Approximate values from a learned model for possibly hypothetical materials (not calculations):

When HfPrSrKO5 [No. 129] is calculated with ML-hybrid DFT (HSE06), the high-frequency dielectric constant is 3.30. When Ir4InTi3Se2 (102) [No. 123] is calculated with ML-RPBE, the RPBE ΔE_ads(*S) is -1.90 eV. We ran ML-r2SCAN+rVV10 on Au12CaSr8Ba7 [No. 147] and found that its formation energy from the elements is -0.67 eV per atom. We ran ML-DFT (r2SCAN) on K7Ra7Ca11HF42 [R-3] and found that its bulk modulus B0 is 57 GPa.